To the reader: each result here is what a machine-learned model estimates the named functional would give, not a calculation or measurement. Some random noise has been added.

Modelling a film of Cr(110) on Si2N2O(110) with 4.6e14 atoms/cm² of carbon at the interface (remark: not checked against measurements) with ML-DFT (r2SCAN), one finds that the work of separation (relaxed separated slabs minus the joined interface, per unit area, with the impurity on its preferred side) is 1.9 J/m^2.
If ML-DFT (r2SCAN) is used for Ta on Si(001) with tantalum at an interstitial site at the interface (remark: an idealized interface), the resulting segregation energy (best interface site versus semiconductor bulk, negative values favour pile-up) is -2.65 eV.
With exchange and correlation described by ML-hybrid DFT (HSE06), the neutral-interstitial binding energy for an extra palladium atom between lattice sites trapped by a single Al2V defect in diamond cubic Si (Fd-3m) is about 3.16 eV.
Estimated binding energy (positive if they attract) (between neutral defects) for Pd on Ge's site next to interstitial Mo in diamond-cubic Ge (Fd-3m) (ML-hybrid DFT (HSE06)): 2.0 eV.
ML-hybrid DFT (HSE06) puts the binding energy E_b (neutral defects, isolated defects minus complex) for interstitial Ag next to interstitial Sc in zinc-blende GaP (F-43m) at about 0.8 eV.
Method: ML-DFT (r2SCAN); property: relaxed separation work (lower of the values for leaving the impurity on the film or on the substrate); structure: NbB(111) coated with Zn(0001), with carbon at an areal density of 10.9 nm^-2 at the boundary (remark: not checked against measurements); value: 0.5 J/m^2.
For the association energy (energy cost of separating the pair) for neutral defects for the complex formed by an interstitial vanadium atom and a substitutional Te impurity at the O site in ZnO (zinc oxide), the ML-hybrid DFT (HSE06) value is about -0.1 eV.
The predicted interfacial dopant segregation energy for antimony occupying one Ge site at the buried interface of Mo3Si (A15)-covered Ge(001) (remark: an idealized interface), using ML-DFT (r2SCAN), is about -0.42 eV.
If ML-hybrid DFT (HSE06) is used for a monovacancy with one Zn and two Mg substituted in its first shell in diamond cubic Si (Fd-3m), the resulting vacancy-dopant cluster binding energy (amount by which the neutral cluster lies below all its isolated neutral parts) is 5.47 eV.
The ML-hybrid DFT (HSE06) functional places the binding energy (positive if they attract) (between neutral defects) for the iron-ruthenium pair (Feᵢ–Ru_{Zr}) in baddeleyite (ZrO₂) at 4.7 eV.
ML-DFT (r2SCAN) work of separation (relaxed, with the impurity staying on whichever surface gives the lower energy) for an interface holding a sheet density of 1.2e15 oxygen atoms per cm² between Sr(111) and W2B(101) (remark: not checked against measurements): 2.1 J/m^2.
The short answer is that the ML-hybrid DFT (HSE06) E_b (neutral pair from neutral constituents, energy cost of separating the pair) for the Al interstitial next to the Li interstitial in diamond cubic silicon (Fd3̄m) is 0.42 eV.
The ML-r2SCAN+rVV10 number for the relaxed work of separation (cost per unit area of detaching the film, with the impurity on the more favourable face) of an overlayer of Co(0001) on rutile-type TiO2(101) with 9.3 chlorine atoms per square nanometre at the buried interface (remark: this method failed a lab check: a work of adhesion's change between two substrates) is 0.41 J/m^2.
We report the ML-DFT (r2SCAN) relaxed interfacial work of separation for the Sn(100)/PdCoO2(01-12) interface after the addition of 13.5 atoms/nm² of oxygen (remark: not checked against measurements) as 0.78 J/m^2.
The impurity-modified work of separation for the Pt(111)-on-PtCoO2(01-12) interface carrying titanium at 0.40 monolayer coverage (remark: not checked against measurements), according to ML-DFT (r2SCAN), is 2.2 J/m^2.
The ML-r2SCAN+rVV10 result for the separation energy per unit area (after relaxation, impurity kept on the side that minimizes the energy) of an overlayer of Rh(111) on PdCoO2(01-12) with fluorine at an areal density of 1.5 nm^-2 at the buried interface (remark: this method has passed no lab check, and failed one on pairs that react) is about 2.2 J/m^2.
The binding energy of the complex (neutral defects, energy released on pairing) for the $\mathrm{Bi_{Ga}}$–$\mathrm{Cr_{i}}$ center in CuAu-I ordered GaInAs$_2$ (P$\bar{4}$m2, chemically ordered alloy), according to ML-hybrid DFT (HSE06), is 0.8 eV.
